Zr₃Te(100)/Bi₂Ru₂O₇(111) was studied in ML-r2SCAN+rVV10 (remark: this method failed a lab check), where its ideal work of separation equals 4.83 J m⁻². Within ML-r2SCAN+rVV10, LaCu₂(101̄1)/triclinic HfZrO₄(001) [baddeleyite (001)], coincidence cell 2 (remark: this method failed a lab check) is found to have an ideal work of separation of 1.69 J m⁻². Within ML-r2SCAN+rVV10, K₂Te(111)/Ba₃V₂O₈(0001) (remark: this method failed a lab check) is found to have an ideal work of separation of 0.57 J m⁻². Within ML-r2SCAN+rVV10, P4/mmm PdHg(101) on P42/mnm GeO2(100) (remark: this method failed a lab check) is found to have an ideal work of separation of 0.57 J m⁻². Sc₃InN(110)/Y₅Si₃(101̄0) was studied in ML-r2SCAN+rVV10 (remark: this method failed a lab check), where its ideal work of separation equals 2.34 J m⁻². Fm-3m Al(100) on R-3m KLaS2(10-14) was studied in ML-r2SCAN+rVV10 (remark: this method failed a lab check), where its ideal work of separation equals 0.62 J m⁻². LuNbO₄(010)/cubic CsPbBr₃(100), coincidence cell 2 was studied in ML-r2SCAN+rVV10 (remark: this method failed a lab check), where its ideal work of separation equals 0.47 J m⁻². P-31c Ti6O(10-10) on R-3 La4Ti3O12(0001) was studied in ML-r2SCAN+rVV10 (remark: this method failed a lab check), where its ideal work of separation equals 2.74 J m⁻². Within ML-r2SCAN+rVV10, Mg(0001)/NbTe₄(110) (remark: this method failed a lab check) is found to have an ideal work of separation of 0.83 J m⁻². CuAl₂(211)/Pd₂Si(0001) was studied in ML-r2SCAN+rVV10 (remark: this method failed a lab check), where its ideal work of separation equals 3.10 J m⁻². CsO(010)/BaPdS₂(010) was studied in ML-r2SCAN+rVV10 (remark: this method failed a lab check), where its ideal work of separation equals 0.57 J m⁻². I4/mcm Co2B(101) on R-3c Zr3O(0001) was studied in ML-r2SCAN+rVV10 (remark: this method failed a lab check), where its ideal work of separation equals 5.01 J m⁻². Mg(0001)/CuGaTe₂(103) was studied in ML-r2SCAN+rVV10 (remark: this method failed a lab check), where its ideal work of separation equals 0.98 J m⁻². P6/mmm ScB2(11-20) on R-3m MgB9N(10-11) was studied in ML-r2SCAN+rVV10 (remark: this method failed a lab check), where its ideal work of separation equals 3.80 J m⁻². Within ML-r2SCAN+rVV10, cubic CdSe(100)/FePt(001) (remark: this method failed a lab check) is found to have an ideal work of separation of 2.52 J m⁻². F-43m BN(110) on Aem2 Bi2TeO5(100) was studied in ML-r2SCAN+rVV10 (remark: this method failed a lab check), where its ideal work of separation equals 0.83 J m⁻². FeAl₆(001)/CaSc₂O₄(001) was studied in ML-r2SCAN+rVV10 (remark: this method failed a lab check), where its ideal work of separation equals 1.47 J m⁻². TiTe₂(0001)/LaMg₂(110) was studied in ML-r2SCAN+rVV10 (remark: this method failed a lab check), where its ideal work of separation equals 1.44 J m⁻². Ti₂InN(0001)/IrO₂(101) was studied in ML-r2SCAN+rVV10 (remark: this method failed a lab check), where its ideal work of separation equals 6.38 J m⁻². Within ML-r2SCAN+rVV10, Co₂MnGa(100)/Ir₂P(110) (remark: this method failed a lab check) is found to have an ideal work of separation of 4.69 J m⁻². cubic ZnS(100)/Mo(100), coincidence cell 3 was studied in ML-r2SCAN+rVV10 (remark: this method failed a lab check), where its ideal work of separation equals 3.16 J m⁻². BaHfN₂(001)/rhombohedral LaAlO₃(0001) was studied in ML-r2SCAN+rVV10 (remark: this method failed a lab check), where its ideal work of separation equals 0.71 J m⁻². KI(110)/Cu₂O(111) was studied in ML-r2SCAN+rVV10 (remark: this method failed a lab check), where its ideal work of separation equals 0.69 J m⁻². Within ML-r2SCAN+rVV10, AlInP₂(100) [zincblende (110)]/KHgF₃(100), coincidence cell 2 (remark: this method failed a lab check) is found to have an ideal work of separation of 2.42 J m⁻².